Within ML-r2SCAN, the (001) surface of V3W5Cu2 [P4/nmm] is found to have a surface energy of 2.1 J/m².
a-Pb0.57Bi0.27Ba0.16O1.135 was studied in ML-r2SCAN (remark: a learned potential made the glass), where its static dielectric constant equals 18.
Within ML-r2SCAN+rVV10, a-Te0.54Si0.23Ga0.23O1.885 (remark: a learned potential made the glass) is found to have a density of 4.7 g/cm³.
a stack of two BaHgF4 monolayers was studied in ML-r2SCAN+rVV10 (remark: this method failed a lab check), where its work of separation equals 0.41 J/m².
Within ML-r2SCAN with HSE06 band edges, a H(i) center in Sr(SCN)2 [C2/c, No. 15] (remark: further charges may be stable) is found to have a transition level above valence band (0/-1) of 2.6 eV.
Within ML-r2SCAN with HSE06 band edges, TaPt2/Si (110), with segregated Sb (remark: this method failed a lab check) is found to have an electron barrier of 0.5 eV.
Within ML-r2SCAN+rVV10, bilayer TiBr3 (remark: this method failed a lab check) is found to have a work of separation of 0.19 J/m².
a-Si0.5Mg0.3Zr0.11B0.09O1.655 was studied in ML-r2SCAN with HSE06's shift (remark: a learned potential made the glass; this method failed a lab check), where its estimated Tauc gap equals 5.9 eV.